Machine-learning estimates, not calculations

- LaOBr (001)/NdB3O6 (10-1) interface: surrogate r2SCAN+rVV10 work of interfacial separation 0.31 J m-2
- interface between Pt (001) and ZrO2-terminated cubic perovskite-structured BaZrO3 (001): surrogate r2SCAN+rVV10 (remark: this method failed a lab check: a work of adhesion's change between two substrates) work of separation (WoS) 1.59 J m-2